Surrogate-model predictions for known or invented materials:

ML-hybrid DFT (HSE06) predicts that the (33-1) surface of LiGaGe2Se6 (space group Cc) (from the bulk band edges) has a valence band maximum below the vacuum level of 6.49 eV.